Surrogate-model predictions

Task: estimate the ML-hybrid DFT (HSE06) result for interstitial Co next to interstitial Co in diamond-cubic Ge [Fd-3m].
Answer: pairing energy (Co<sub>i</sub>[+1] + Co<sub>i</sub>[+1] + 2 e⁻ -> (Co<sub>i</sub>–Co<sub>i</sub>)[0], energy released on pairing) 0 eV